# Neural-network predictions for materials that may not exist (not calculations)

ML-r2SCAN gives CaSiO2 [P2] an incompressibility of 75 GPa.
ML-r2SCAN+rVV10 gives a (10-1) slab of Y6AlS5 [C2/m] a work function Φ of 2.77 eV.
ML-r2SCAN predicts that paired Rh-on-Ti and Ti-on-Rh antisites in TiFeRhGa [F-43m] (charge: 0) has a swap energy ΔE_swap for two nearby atoms of 2.20 eV.
ML-r2SCAN+rVV10 predicts that amorphous Sn53Ca33Sb14 oxide (remark: a learned potential made the glass) has a density ρ of 5.43 g/cm3.
ML-DD-RSH-CAM gives the lanthanum vacancy (V_La) in BaLaAuO3 [Cmcm] (remark: further charges may be stable) a (0/+) level relative to the valence band maximum of 1.18 eV.
ML-r2SCAN predicts that ScZn [R-3m] has a G of 45.5 GPa.
ML-HSE06 gives NaAsSe2 [Cc] an estimated bandgap energy of 1.68 eV.
an ML model of the study of a defect (r2SCAN, against HSE06's band edges, with one trapped carrier's self-interaction removed) gives a bismuth dopant on a selenium site (Bi_Se) in ordered Ca0.75Ba0.25Se [P2/c] (remark: further charges may be stable) a defect formation energy at mid-gap under the most favorable growth conditions of 1.20 eV.
ML-RPBE gives a (40-1) slab of PdInBi3 [C2/m] a N adsorption energy (RPBE) of 1.53 eV.
ML-r2SCAN gives Nb3GaSi8Ir9Rh3 [R3] a plasma frequency ω_p of 1.89 eV.
ML-r2SCAN predicts that amorphous As92Sc8 oxynitride with 32% N (remark: a learned potential made the glass) has a formation energy per atom (ΔE_f) of -1.40 eV/atom.
ML-r2SCAN gives CuScCr4S8 [P1] an optical dielectric constant calculated with r2SCAN of 10.3.
ML-PBEsol gives the (01-15) surface of Ag4CrSn3Te8 [R-3m] a surface energy of 0.39 J/m^2.
ML-r2SCAN predicts that Bi3Tl on amorphous HfO2 (remark: a learned potential made the glass) has an ideal work of separation with unrelaxed surfaces of 0.30 J/m^2.
ML-r2SCAN+rVV10 with HSE06 band edges predicts that a lanthanum dopant on a thorium site (La_Th) in YAgThTe4 [P2/m] (remark: further charges may be stable) has an acceptor ionization energy (−/0) of 0.01 eV.
ML-HSE06 predicts that ordered Mg0.25Hg0.5Zn0.25Te [I-42m] has an estimated bandgap energy of 1.24 eV.
ML-r2SCAN predicts that Cd4BeO5 [I-4] has a κ_L (avg., isotopically pure, 300 K, r2SCAN-BTE) of 5.5 W/(m K).
ML-r2SCAN+rVV10 predicts that Bi3PbNO9 [P1] has an estimated bandgap energy of 1.64 eV.
ML-LDA predicts that a (001) slab of CaCoGa5 [P4/mmm] has a work function Φ of 3.28 eV.
ML-r2SCAN predicts that TaFeSi [Pnma] has a direction-averaged coefficient of linear thermal expansion (CLTE) at 300 K of 6.9 ppm/°C.
ML-r2SCAN+rVV10 gives Cs2ErHg2BiBr12 [P21] a hole eff. mass of 4.2 m₀.
ML-r2SCAN+rVV10 predicts that I41/amd Sn(100) on P63mc ZnO(11-20), fit 3 (remark: this method failed a lab check) has a W_sep of 0.87 J/m^2.
ML-r2SCAN+rVV10 predicts that C20H12IFO2S [P-1] has an average electron effective mass of 6.7 m₀.
ML-r2SCAN+U gives CuW7(P2O7)8 [P-42m] a hole eff. mass of 12.8 m₀.
ML-HSE06 predicts that a nitrogen dopant on an oxygen site (N_O) in Ca2MgO3 [P-3m1] (remark: further charges may be stable) has an acceptor ionization energy (−/0) of 2.45 eV.
an ML model of the study of a defect (r2SCAN+rVV10, against HSE06's band edges) gives an aluminum interstitial defect (Al_i) in Mg2CdSeO2 [Cmc21] (remark: further charges may be stable) a defect formation energy at mid-gap under the most favorable growth conditions of 3.02 eV.
ML-r2SCAN+rVV10 with HSE06 band edges predicts that WS2 monolayer/VN (100) (remark: this method failed a lab check) has an n-type SBH of 0.30 eV.
ML-r2SCAN predicts that the neutral selenium vacancy (V_Se) in KMg2AlSe4 [Pmn21] (Se-rich regime) has a formation energy of 3.79 eV.
ML-r2SCAN with HSE06 band edges gives an aluminum antisite on the silicon site (Al_Si) in AlSiGeNO4 [C2/m] (remark: further charges may be stable) an acceptor ionization energy (−/0) of 1.44 eV.
ML-r2SCAN+rVV10 gives a (331) slab of GaN [F-43m] an IP of 5.80 eV.
ML-r2SCAN+rVV10 predicts that amorphous Al85Zn15 oxide (remark: a learned potential made the glass) has a formation energy per atom (E_form) of -3.02 eV/atom.
ML-r2SCAN+rVV10 predicts that MoSi2N4 monolayer/TiC (100) has a work of separation without relaxation of 0.39 J/m^2.